Values estimated by a neural network for materials that may not exist (not first-principles results).

When Ca2HfSe4 [Cmmm, orthorhombic] (at 300 K) is calculated with ML-r2SCAN, the heat capacity weighted anharmonic linewidth percent of frequency is 1.58. When RbWF7 [Pnma] is calculated with ML-r2SCAN, the hole mass (along c) is 23.6 m_e. When GaGeZr2 [P4/mmm, tetragonal] is calculated with ML-r2SCAN, the interband ε2 (0.75 eV) is 30.3. We ran ML-r2SCAN on Co3Cr [Pmmn, orthorhombic] and found that its lowest plasma frequency is 3.13 eV. We ran ML-r2SCAN on CuMn4Pd3Sr2 [P-4m2, tetragonal] and found that its resistivity times mean free path along best axis is 20.0 ×10⁻¹⁶ Ω m². We ran ML-r2SCAN on B2Ni5Y [Immm, orthorhombic] and found that its absorption of a small sphere in water (700 to 1350 nm) is 3.89 μm²/μm³. When C8NbTi7 [Pmma, orthorhombic] is calculated with ML-r2SCAN, the transverse sound speed is 6.21 km/s. When Cr12Ni6Pt3S4Te2 [R-3m, rhombohedral] is calculated with ML-r2SCAN, the reflectance (650 nm) is 48.9 %.